Estimates, from a fitted model

Columns: ML-estimated Poisson's ratio; ML-estimated thermal conductivity [W/(m K)]; ML-estimated heat of formation [eV/atom]; ML-estimated atomic volume Ω [Å³]
HoZrIO₆ = 0.30 1.83 -2.5 13.9